crystal  theory  remark  formation energy [eV per atom]
amorphous Si53La41Ba6 oxide  ML-r2SCAN+rVV10  a learned potential made the glass  -3.38
amorphous (HfO2)0.667(ZrO2)0.273(TiO2)0.051(Al2O3)0.01  ML-r2SCAN+rVV10  a learned potential made the glass  -3.68